Learned estimates of DFT results (not first-principles results):

In7AlP8 [F-43m, cubic], Si substitutional on Al
functional: ML-HSE06
remark: further charges may be stable
transition level above valence band (+1/0): 1.70 eV